Estimated by a model fitted to DFT

formula; functional; remark; work of interfacial separation [J/m^2]
film of hexagonal BaAg5(11-21) on cubic ZrW2(110); surrogate r2SCAN+rVV10; -; 2.7
film of cubic Ge(100) on cubic InP(110); surrogate r2SCAN+rVV10; -; 1.3
film of TaN(11-20) [P-6m2] on tetragonal K2HgO2(110); surrogate r2SCAN+rVV10; this method failed a lab check: work of separation; 3.6
film of orthorhombic AgCuS(100) on orthorhombic AgCd2GaS4(010); surrogate r2SCAN+rVV10; -; 0.7
P6/mmm YCu5(0001) on Fm-3m Ag(111); surrogate r2SCAN+rVV10; -; 2.8
film of cubic V(111) on orthorhombic TiGe2(010); surrogate r2SCAN+rVV10; -; 4.2
film of hexagonal YSi2(11-20) on cubic NaCl(110); surrogate r2SCAN+rVV10; this method failed a lab check: work of separation; 0.4
film of cubic MgAu(100) on orthorhombic LiC(011); surrogate r2SCAN+rVV10; this method failed a lab check: work of separation; 1.1
film of cubic Pb(110) on cubic TiW(100) [bcc (100)]; surrogate r2SCAN+rVV10; -; 2.4
film of hexagonal Ti(10-11) on trigonal SiO2(10-10); surrogate r2SCAN+rVV10; this method failed a lab check: work of separation; 3.9
Fm-3m Cu(100) on P63/mcm Ti5Si3(10-10); surrogate r2SCAN+rVV10; -; 3.8
film of tetragonal CoPt(100) on trigonal CaCd2As2(0001); surrogate r2SCAN+rVV10; this method failed a lab check: work of separation; 2.3